# Output of a DFT surrogate (not first-principles results)

ML-r2SCAN meta-GGA run on monoclinic SrTiV2O8 in C2/m finished: net moment = 0.000 μB/atom